# ML estimates (not calculations)

With ML-r²SCAN, we obtain for the v_P (q = 0) defect in orthorhombic ordered In0.5Al0.5P (#26) (P-rich growth conditions) a formation energy of 3.60 eV. Calculations on the v_N (q = 0) defect in rhombohedral CaThB2N4 (#155) (N-rich growth conditions) with ML-r²SCAN yield a formation energy of 4.53 eV. With ML-r2SCAN+U, we obtain for a neutral Ni vacancy in NiGa2SnO6 (R3) (Ni-rich) a formation energy of 5.29 eV. With ML-r²SCAN, we obtain for the v_Sr (q = 0) defect in orthorhombic intermetallic SrAuIn2 (#63) (Sr-rich growth conditions) a formation energy of 2.49 eV. Calculations on a neutral Y vacancy in YMnRh2 (Fm-3m) (Y-rich) with ML-r²SCAN yield a formation energy of 3.30 eV. Calculations on the v_As (q = 0) defect in orthorhombic CsAsO2F2 (#62) (As-rich growth conditions) with ML-r²SCAN yield a formation energy of 8.24 eV. With ML-r²SCAN, we obtain for the v_N (q = 0) defect in orthorhombic barium indium nitride (Ba4InN) (#63) (N-rich growth conditions) a formation energy of 1.82 eV. Calculations on the v_Ni (q = 0) defect in orthorhombic intermetallic La4Ni2Pd3 (#65) (Ni-rich growth conditions) with ML-r²SCAN yield a formation energy of 0.63 eV. With ML-HSEsol, we obtain for the v_O (q = 0) defect in orthorhombic Ag2SiO3 (#36) (O-rich growth conditions) a formation energy of 3.42 eV. With ML-r2SCAN+U, we obtain for the v_F (q = 0) defect in monoclinic magnesium iron fluoride (MgFeF4) (#15) (F-rich growth conditions) a formation energy of 6.19 eV. With ML-r²SCAN, we obtain for the Va_Se (q = 0) defect in hexagonal Ge3VSe6 (#182) (Se-rich growth conditions) a formation energy of 1.47 eV. Calculations on the v_La (q = 0) defect in cubic intermetallic LaTi2Al20 (#227) (La-rich growth conditions) with ML-r²SCAN yield a formation energy of 2.93 eV. Calculations on the v_Se (q = 0) defect in trigonal barium indium selenide (BaIn2Se3) (#164) (Se-rich growth conditions) with ML-r2SCAN+rVV10 yield a formation energy of 2.31 eV. With ML-r²SCAN, we obtain for the v_Si (q = 0) defect in orthorhombic magnesium silicide (MgSi) (#63) (Si-rich growth conditions) a formation energy of 0.90 eV. Calculations on the v_Co (q = 0) defect in tetragonal intermetallic TaCo2Cu5 (#139) (Co-rich growth conditions) with ML-r²SCAN yield a formation energy of 1.06 eV. Calculations on the v_Si (q = 0) defect in monoclinic barium gallium iron silicide (Ba2GaFe26Si7) (#11) (Si-rich growth conditions) with ML-r²SCAN yield a formation energy of 2.55 eV.